Estimated by a model fitted to DFT

[ML-predicted HSE06] m-ZrO2, nearest-neighbor pair of W in place of one Zr atom and Ca replacing a Zr atom: reaction energy gain for Ca_Zr(0) + W_Zr(+2) + h⁺ → Ca_Zr–W_Zr(+3) = 0.37 eV
[ML-estimated HSE06] monoclinic HfO2, complex of substitutional Lu on the Hf site and Sn substituting for Hf at nearest-neighbour separation: pair binding energy (Lu_Hf(0) + Sn_Hf(0) → Lu_Hf–Sn_Hf(0)) = 0.15 eV
[ML-HSE06] wurtzite GaN (space group P63mc), nearest-neighbour pair of interstitial H and interstitial Li: binding energy (positive if they attract) (H_i(-1) + Li_i(+1) → H_i–Li_i(0)) = 1.02 eV
[ML-estimated HSE06] InGaZnO4 (space group P2/m), nearest-neighbour configuration of Sr substituting for Zn and one H atom in an interstitial position, an ordered alloy: binding energy of the +1 complex = 0.22 eV
[ML-estimated HSE06] α-SnO, one Be atom in place of a host Sn atom paired with Y at a site normally held by Sn at nearest-neighbour distance (remark: shallow levels aren't counted): transition level above valence band (0/-1) = 0.32 eV
[surrogate HSE06] β-Ga2O3, first-neighbour pair formed by Al occupying one Ga site and substitutional N on the O site: complex binding energy for total charge +2 = -0.32 eV
[ML-predicted HSE06] 3C-SiC (space group F-43m), Sn substituting for Si paired with a Sr atom occupying a Si site (remark: shallow levels aren't counted): E_C − ε(-1/-2) = 0.78 eV
[ML-HSE06] α-Al2O3 (space group R-3c), Fe on Al's site next to interstitial O: binding energy (positive if they attract) (Fe_Al(-2) + O_i(-2) → Fe_Al–O_i(-4)) = -0.55 eV
[ML-estimated HSE06] wurtzite AlN, C on the N sublattice with Mn occupying one Al site as its nearest neighbour: fixed-charge binding energy (q = +1) = 1.68 eV
[ML-HSE06] 2H-MoS2 (space group P63/mmc), niobium replacing a molybdenum atom beside gallium replacing a molybdenum atom: binding energy of the complex formed via Ga_Mo(0) + Nb_Mo(-1) → Ga_Mo–Nb_Mo(-1) = 0.06 eV
[surrogate HSE06] alpha-quartz GeO2 (space group P3121), interstitial N atom adjacent to an interstitial vanadium atom: binding energy of the complex (positive = bound) for neutral defects = 4.2 eV
[surrogate HSE06] hafnon, HfSiO4, Mn_Si substitutional defect and the O_i defect side by side (remark: shallow levels aren't counted): E_C − ε(+3/+2) = 7.12 eV
[ML-HSE06] diamond cubic Si (space group Fd-3m), Ag_Si-Te_Si pair: energy released by the reaction Ag_Si(-1) + Te_Si(+1) → Ag_Si–Te_Si(0) = 2.06 eV
[ML-predicted HSE06] C (space group Fd-3m), nearest-neighbour pair of the Te_C substitutional defect and Sn at a site normally held by C: binding energy at E_F = the conduction band's bottom = -1.21 eV
[ML-predicted HSE06] tetragonal SrTiO3, B on Ti's site next to Cu on Sr's site (remark: shallow levels aren't counted): 0/-1 thermodynamic level (from VBM) = 0.87 eV
[ML-estimated HSE06] zinc-blende GaP, interstitial Li beside a Cu_i interstitial: binding energy (positive if they attract) (Cu_i(+1) + Li_i(+1) → Cu_i–Li_i(+2)) = -0.16 eV
[surrogate HSE06] hexagonal La2O3, Cl at a site normally held by O in the first coordination shell of one Zr atom in place of a host La atom (remark: shallow levels aren't counted): energy of the -1/-2 transition below the conduction band bottom = 0.19 eV
[estimated HSE06] WS2 (space group P63/mmc), tantalum migration by the interstitial mechanism, bulk 2H, charge +2: diffusion barrier = 1.5 eV